Estimated by a model fitted to DFT

Crystal  Space group  Case  Theory  Remark  Result
Si-I  -  Na interstitial and the Cu interstitial side by side  estimated HSE06  -  binding energy (positive if they attract) (Fermi level at the valence band's top) -0.23 eV
Nb  Im-3m  Cr migration by the vacancy mechanism, bcc, on Nb's site, paired with a vacancy of Nb  surrogate r2SCAN  -  migration enthalpy 1.04 eV
monoclinic HfO2  -  Co atom at an interstitial site beside Ag at a Hf site  ML-predicted HSE06  shallow levels aren't counted  energy of the -1/-2 transition above the valence band top 3.65 eV
CuAu-I ordered InGaAs2  P-4m2  Si_Ga-Cu_i complex, an ordered alloy  ML-predicted HSE06  -  charge-neutral pair binding energy -0.29 eV
beta-Si3N4  -  C on Si's site next to Zr on Si's site  ML-HSE06  shallow levels aren't counted  transition level above valence band (-1/-2) 3.86 eV
anatase titanium dioxide  -  interstitial vanadium diffusion, triply positive  ML-predicted DFT-HSE06  -  migration barrier 1.24 eV
sapphire (Al2O3)  -  Ga substituting for Al paired with Sn on the Al sublattice at nearest-neighbour distance  ML-predicted HSE06  shallow levels aren't counted  transition level below conduction band (-1/-3) 0.43 eV
4H-SiC  -  -1 state of As(i)  surrogate r2SCAN  -  long-range migration barrier 1.79 eV
rutile GeO2  P42/mnm  K on Ge's site next to interstitial H  surrogate HSE06  -  binding energy for E_F pinned at the conduction band's bottom 1.85 eV
ZnSe  -  +1 state of Si_int, zinc-blende  surrogate r2SCAN  -  migration energy 0.68 eV
HfSiO4  I41/amd  As_O-V_Hf complex  ML-HSE06  -  binding energy (positive if they attract) (As_O(+1) + v_Hf(0) → As_O–v_Hf(+1)) 7.68 eV
romarchite (SnO)  -  Ta_Sn substitution beside Ba at a Sn site  ML-estimated HSE06  -  neutral-state association energy 0.06 eV